Estimates for ideal, clean interfaces

When tetragonal MnF₂(110) covered by cubic Rb₂TeCl₆(110) is calculated with ML-predicted r²SCAN+rVV10, the work of separation W_sep is 0.38 J/m2.

We ran ML-predicted r²SCAN+rVV10 on cubic CsPbF₃(100) covered by hexagonal Hf(101̄0) (remark: this method failed a lab check: work of separation) and found that its work of separation W_sep is 2.41 J/m2.

When the V(110)/GaPO₄(011̄2) (berlinite structure) interface is calculated with ML-predicted r²SCAN+rVV10 (remark: this method failed a lab check: a work of adhesion's change between two substrates), the work of separation W_sep is 2.43 J/m2.

We ran ML-predicted r²SCAN+rVV10 on hexagonal LiO(101̄0) covered by hexagonal MgTe(101̄0) and found that its work of separation W_sep is 0.64 J/m2.

We ran ML-predicted r²SCAN+rVV10 on cubic AgCl(100) covered by rhombohedral NaLuS₂(0001) and found that its work of separation W_sep is 0.74 J/m2.

When cubic V₃Si(110) covered by tetragonal Hf₃Ge₂(111) is calculated with ML-predicted r²SCAN+rVV10, the work of separation W_sep is 4.26 J/m2.

When P-4m2 AlInAs2(100) [zincblende (110)] on F-43m GaSb(100) is calculated with ML-predicted r²SCAN+rVV10, the work of separation W_sep is 1.06 J/m2.

We ran ML-predicted r²SCAN+rVV10 on fcc Cu(100) covered by orthorhombic YGe₃(021) and found that its work of separation W_sep is 2.3 J/m2.

We ran ML-predicted r²SCAN+rVV10 on P4/nmm PaAs2(001) on R-3m NaHoS2(10-14) (remark: this method failed a lab check: work of separation) and found that its work of separation W_sep is 1.06 J/m2.

We ran ML-predicted r²SCAN+rVV10 on Pm-3m LuMg(110) on Cc Ga2Se3(010) (remark: this method failed a lab check: work of separation) and found that its work of separation W_sep is 2.18 J/m2.

We ran ML-predicted r²SCAN+rVV10 on B1 CdO(100) covered by orthorhombic GeAsSe(001) and found that its work of separation W_sep is 0.4 J/m2.

When the Na(110)/Na₂O(111) (antifluorite structure) interface is calculated with ML-predicted r²SCAN+rVV10 (remark: this method failed a lab check: a work of adhesion's change between two substrates), the work of separation W_sep is 0.28 J/m2.

When β-Ta₂N(112̄1̄) covered by hexagonal Ta₃AlC₂(0001) is calculated with ML-predicted r²SCAN+rVV10, the work of separation W_sep is 5.14 J/m2.

When Immm V3B4(001) on I4/mmm Hf3Te2(001) is calculated with ML-predicted r²SCAN+rVV10, the work of separation W_sep is 1.73 J/m2.

We ran ML-predicted r²SCAN+rVV10 on α-CaF₂(110) covered by orthorhombic CaZrO₃(010) and found that its work of separation W_sep is 1.23 J/m2.

When Pbam Ru5Si3(100) on Pmc21 AlGaN2(010) [wurtzite (10-10)] is calculated with ML-predicted r²SCAN+rVV10 (remark: this method failed a lab check: work of separation), the work of separation W_sep is 2.75 J/m2.

We ran ML-predicted r²SCAN+rVV10 on P63/mmc BN(0001) on Ibam SiS2(100) and found that its work of separation W_sep is 0.16 J/m2.

When I4/mcm Ta5Si3(110) on I4/mmm TiAl3(101) is calculated with ML-predicted r²SCAN+rVV10, the work of separation W_sep is 4.53 J/m2.

When tetragonal W₂B(211) covered by cubic VH₂(110) is calculated with ML-predicted r²SCAN+rVV10, the work of separation W_sep is 4.26 J/m2.

We ran ML-predicted r²SCAN+rVV10 on cubic SrMg(110) covered by tetragonal Mo₅Si₃(110) and found that its work of separation W_sep is 2.16 J/m2.

We ran ML-predicted r²SCAN+rVV10 on hexagonal YSi₂(112̄0) covered by orthorhombic YGe₃(001) and found that its work of separation W_sep is 1.7 J/m2.

We ran ML-predicted r²SCAN+rVV10 on Pm-3m LaB6(111) on I4/mmm In(101) and found that its work of separation W_sep is 1.04 J/m2.

When orthorhombic Pb₂OClF(010) covered by cubic GaAs(100) is calculated with ML-predicted r²SCAN+rVV10, the work of separation W_sep is 1.14 J/m2.

When cubic V₃Ge(111) covered by hexagonal Nb₂AlC(0001) is calculated with ML-predicted r²SCAN+rVV10, the work of separation W_sep is 4.26 J/m2.